# A fitted model's guesses for known or invented materials

compound  symmetry  case  theory  surface energy γ [J/m²]
Sc2Zn3  R-3m  (0001)-oriented surface  ML-r2SCAN  1.34
MgCd2O3  R-3m  (10-14) surface  ML-r2SCAN  0.81
Nd6GeV5O24  Imm2  (100)-oriented surface  ML-PBEsol  0.74
La3Bi2Sb  Immm  (105)-oriented surface  ML-r²SCAN+rVV10  0.75
Pt3Cd2  I4/mmm  (112)-oriented surface  ML-r2SCAN  1.32
La3N2  Pmn2_1  (110)-oriented surface  ML-PBEsol  0.80
Rb2Sc2SnAs2SO5  Cmc2_1  (100)-oriented surface  ML-r²SCAN+rVV10  0.37
CaY2Te2F4  I4/mmm  (110)-oriented surface  ML-r2SCAN  0.50
Cs3SbSe4  Pnma  (100)-oriented surface  ML-r²SCAN+rVV10  0.27
Co3SeS5  P2_1  (100)-oriented surface  ML-r²SCAN+rVV10  0.75
Lu3O4  R-3m  (0001)-oriented surface  ML-r²SCAN+rVV10  0.82
silver indium telluride  C2  (310)-oriented surface  ML-r2SCAN  0.30
HoThSc2Pd2  Immm  (051)-oriented surface  ML-r2SCAN  1.29
MgIn4Al2SiP8  P2  (120) surface  ML-r²SCAN+rVV10  0.94
HfFeNi10GeP  R-3m  (10-11)-oriented surface  ML-r2SCAN  2.08
CsYSe2  R-3m  (0001) surface  ML-r²SCAN+rVV10  0.50
CsAlS3  P21/c  (112) surface  ML-r²SCAN+rVV10  0.25
GaSb  F-43m  (110) surface  ML-r2SCAN  0.56
Sc3Hf4Zr  Pmm2  (112) surface  ML-r2SCAN  1.73
ScMo2O6  P4_2/mnm  (211)-oriented surface  ML-r2SCAN  1.13
La2Ag2Sn  Cmmm  (111)-oriented surface  ML-r²SCAN+rVV10  1.01
KSnP  P63mc  (21-30) surface  ML-r2SCAN  0.53
AuBe2  I4/mmm  (001) surface  ML-r2SCAN  1.16
La4CoSi5O18  Pm  (021)-oriented surface  ML-r2SCAN  0.87